# Neural-network predictions for known or invented materials (not calculations)

We ran ML-r²SCAN with HSE06 band edges on N incorporated on the Ge sublattice (N_Ge) in Ru2Ge3 in Pbcn (remark: further charges may be stable) and found that its Ec − ε(+1/0) is 0.46 eV.
We ran ML-r2SCAN on FeGaGeO5 in P2_12_12_1 and found that its bulk modulus B is 155 GPa.
When CaSrCoWO6 in Cm is calculated with ML-r²SCAN+U, the magnetization is 0.001 T.
When a Mn2BiTe(001) slab in I4/mmm is calculated with ML-r²SCAN+rVV10, the isotropic surface stress f (tensile positive) is -0.02 N/m.
When a Sb vacancy defect (Vac_Sb) in CoSbSe in P2_13 is calculated with ML-HSE06 (remark: further charges may be stable), the Ec − ε(+1/0) is 0.54 eV.
When ScNiRhGa in F-43m is calculated with ML-r2SCAN, the reflectance at 550 nm is 42.6 %.
When N20H5F5 in P-1 is calculated with ML-r2SCAN, the Eg (r2SCAN, no SOC) is 4.64 eV.
When Ba2MgCl3F15 in I4/mcm is calculated with ML-r²SCAN + spin-orbit coupling, the valence-band linear Rashba/Dresselhaus spin-splitting coefficient is 0.0000 eV Å.